{"formula": "magnesium beryllium silicide MgBeSi2", "sg": "I4mm", "xc": "ML-r2SCAN", "phonon-limited resistivity at 300 K [μΩ cm]": 15}
{"formula": "Ag2Cr3Ti2Sc3B14", "sg": "R-3m", "xc": "ML-r2SCAN", "phonon-limited resistivity at 300 K [μΩ cm]": 32}
{"formula": "Ba4GaAsP7Rh7", "sg": "P3m1", "xc": "ML-r2SCAN", "phonon-limited resistivity at 300 K [μΩ cm]": 50}
{"formula": "LaAsPPd2", "sg": "Pm", "xc": "ML-r2SCAN", "phonon-limited resistivity at 300 K [μΩ cm]": 43}
{"formula": "Rh2LaB2Si", "sg": "I4/mmm", "xc": "ML-r2SCAN", "phonon-limited resistivity at 300 K [μΩ cm]": 23}
{"formula": "intermetallic V2Sn", "sg": "I4/mmm", "xc": "ML-r2SCAN", "phonon-limited resistivity at 300 K [μΩ cm]": 41}
{"formula": "scandium niobium nitride Sc2NbN2", "sg": "Immm", "xc": "ML-PBEsol", "phonon-limited resistivity at 300 K [μΩ cm]": 22}
{"formula": "intermetallic Ni3V", "sg": "Pm-3m", "xc": "ML-r2SCAN", "phonon-limited resistivity at 300 K [μΩ cm]": 22}
{"formula": "TaAg2", "sg": "P-6m2", "xc": "ML-r2SCAN", "phonon-limited resistivity at 300 K [μΩ cm]": 12}
{"formula": "Fe2RhGa", "sg": "Immm", "xc": "ML-PBEsol", "phonon-limited resistivity at 300 K [μΩ cm]": 12}
{"formula": "FeSi-type CrSi", "xc": "ML-r2SCAN", "phonon-limited resistivity at 300 K [μΩ cm]": 70}
{"formula": "vanadium carbide V5C2", "sg": "C2/c", "xc": "ML-r2SCAN", "phonon-limited resistivity at 300 K [μΩ cm]": 75}